Estimated by a model fitted to DFT

Compound, Space group, Case, Functional, Result
bixbyite In2O3, Ia-3, nearest-neighbor pair of a Na atom at an interstitial site and P in place of one O atom, ML-HSE06, "complex binding energy, P_O(+3) + Na_i(+1) → P_O–Na_i(+4) -0.83 eV"
HfZrO4, Pc, "complex of In substituting for Hf and Mn at a site normally held by Zr at nearest-neighbour separation, an ordered alloy", surrogate HSE06, binding energy of the complex formed via In_Hf(0) + Mn_Zr(+1) → In_Hf–Mn_Zr(+1) 0.5 eV
wurtzite ZnO, -, Li on Zn's site next to interstitial Fe, ML-HSE06, binding energy (attraction positive) for Li_Zn(-1) + Fe_i(+3) → Li_Zn–Fe_i(+2) 2.44 eV
diamond cubic Si, Fd-3m, Al on the Si site paired with a Bi_Si substitution, ML-estimated HSE06, equilibrium binding energy at mid-gap 0.67 eV
4H-SiC, -, complex of substitutional O on the C sublattice and a Ni interstitial, estimated HSE06, binding energy of the +2 complex 0.56 eV
diamond, -, Be atom occupying a C site beside substitutional Be on the C sublattice, estimated HSE06, binding energy (positive if they attract) (Fermi level at the valence band's top) 4.24 eV
wurtzite GaN, P63mc, La in place of one Ga atom paired with Si at a Ga site, surrogate HSE06, binding energy for E_F pinned at the conduction band's bottom 0.21 eV
bulk hexagonal BN, -, complex of a single Be atom replacing B and the La-on-B substitution at nearest-neighbour separation, ML-predicted HSE06, reaction energy gain for Be_B(-1) + La_B(0) → Be_B–La_B(-1) 0.22 eV